{"compound": "amorphous Al36Co27Hf28Si9 oxynitride with 26% N", "method": "ML-r²SCAN", "remark": "a learned potential made the glass", "static dielectric constant": 14}
{"compound": "SrAl3Ge", "space_group": "I4mm", "system": "(107)-oriented surface", "method": "ML-r²SCAN", "surface energy [J/m2]": 0.7}
{"compound": "Sr2Ca3Ag3Cl2F11", "space_group": "Pm-3m", "method": "ML-r²SCAN", "electronic permittivity": 2.5}
{"compound": "P63/mmc Ti2AlN(0001) on R-3m Bi2Te3(0001)", "method": "ML-r2SCAN+rVV10 with HSE06 band edges", "remark": "this method failed a lab check", "electron barrier [eV]": -0.7}
{"compound": "amorphous Ga21Si14Se65", "method": "ML-r2SCAN with HSE06's shift", "remark": "a learned potential made the glass; this method failed a lab check", "estimated Tauc gap [eV]": 2.0}
{"compound": "MgTeGe2As4", "space_group": "I-4", "system": "absolute temperature 300 K", "method": "ML-r²SCAN", "isotopically pure lattice thermal conductivity [W/(m K)]": 6}
{"compound": "In0.625Al0.375As0.3125P0.6875/In0.4375Ga0.5625P heterojunction, pseudomorphic on InP(001)", "method": "ML-HSE06 + spin-orbit coupling", "remark": "this method failed a lab check", "hole barrier from the first layer into the second [eV]": -0.2}
{"compound": "CoRuScAl", "space_group": "F-43m", "method": "ML-r²SCAN", "shear modulus [GPa]": 77}
{"compound": "KTlRe2O8", "space_group": "I-4", "method": "ML-r²SCAN", "electronic permittivity": 3.2}
{"compound": "1L MoSi2N4 on a Nb(100) electrode", "method": "ML-r2SCAN+rVV10", "unrelaxed work of separation [J/m²]": 0.8}
{"compound": "amorphous Se40Y34La26 oxide", "method": "an ML model of a learned potential", "density [g/cm³]": 4.9}
{"compound": "glassy SiLaOxNy (Si:La = 82:18, O:N = 81:19)", "method": "ML-r2SCAN with HSE06's shift", "remark": "a learned potential made the glass; this method failed a lab check", "estimated Tauc gap [eV]": 5.5}